1. Ta₂₄.₅Y₃.₉Al₁.₈O₆₉.₈ glass: ML-r²SCAN+rVV10 (remark: a learned potential made the glass) modulus of elasticity 94 GPa
2. amorphous Ga33Al31Sn21Sr15 oxide: ML-r²SCAN+rVV10 (remark: a learned potential made the glass) modulus of elasticity 109 GPa
3. Si₂₁.₅B₁₃.₅Al₅.₅Zr₁.₇O₂₄.₃N₃₃.₆ glass: ML-r²SCAN+rVV10 (remark: a learned potential made the glass) modulus of elasticity 148 GPa
4. indium-silicon-tellurium glass (13 at.% In, 30 at.% Si and 57 at.% Te): ML-r²SCAN+rVV10 (remark: a learned potential made the glass) modulus of elasticity 22 GPa
5. aluminum-boron glass (71 at.% Al and 29 at.% B): ML-r2SCAN meta-GGA (remark: a learned potential made the glass; the modulus is about 15% above a fully relaxed glass's) modulus of elasticity 111 GPa
6. B₀.₂₄₇C₀.₆₁₇N₀.₁₃₆:H glass (19 at.% H, ρ = 2.766 g/cm³): ML-r²SCAN+rVV10 (remark: a learned potential made the glass) modulus of elasticity 466 GPa
7. MgSe₃ glass: ML-r²SCAN+rVV10 (remark: a learned potential made the glass) modulus of elasticity 24 GPa
8. amorphous Pb76Ni24 oxide: ML-r²SCAN+rVV10 (remark: a learned potential made the glass) modulus of elasticity 34 GPa
9. strontium-tellurium-selenium glass (27 at.% Sr, 51 at.% Te and 22 at.% Se): ML-r²SCAN+rVV10 (remark: a learned potential made the glass) modulus of elasticity 26 GPa
10. hafnium-aluminum-selenium glass (33 at.% Hf, 9 at.% Al and 58 at.% Se): ML-r²SCAN+rVV10 (remark: a learned potential made the glass) modulus of elasticity 61 GPa
11. Hf₂₂.₁Ti₉.₃Nb₁.₇O₆₆.₉ glass: ML-r²SCAN+rVV10 (remark: a learned potential made the glass) modulus of elasticity 140 GPa
12. amorphous As12Ge12Te76: ML-r²SCAN+rVV10 (remark: a learned potential made the glass) modulus of elasticity 19 GPa
13. hafnium-iron-oxygen glass (76 at.% Hf, 21 at.% Fe and 3 at.% O, ρ = 2.291 g/cm³): ML-r²SCAN+rVV10 (remark: a learned potential made the glass) modulus of elasticity 97 GPa
14. silicon-selenium glass (52 at.% Si and 48 at.% Se): ML-r²SCAN+rVV10 (remark: a learned potential made the glass) modulus of elasticity 32 GPa
15. Si₁₇.₇Zr₈.₇Y₈.₃O₆₅.₃ glass: ML-r²SCAN+rVV10 (remark: a learned potential made the glass) modulus of elasticity 92 GPa
16. indium-selenium-sulfur glass (17 at.% In, 74 at.% Se and 9 at.% S): ML-r²SCAN+rVV10 (remark: a learned potential made the glass) modulus of elasticity 19 GPa